## Bi3Tl in contact with a-Al2O3
ML-DFT-r2SCAN results
remark: a learned potential made the glass
unrelaxed work of separation: 0.26 J m⁻²

## NbTi in contact with a-HfO2, with 2 O/nm² at the interface
ML-DFT-r2SCAN results
remark: a learned potential made the glass
unrelaxed work of separation: 3.66 J m⁻²